# Values estimated by a neural network for materials that may not exist (not first-principles results)

BiScO3/PbSn0.5Ti0.5O3 on SrSnO3(001); an ML model of a dielectric-dependent hybrid + spin-orbit coupling (remark: this method failed a lab check); conduction band offset ΔEc (positive if lower in the first layer): -0.2 eV
nickel(001)/calcium molybdate (112) (scheelite type); ML-r2SCAN+rVV10 with HSE06 band edges; electron Schottky barrier: 0.7 eV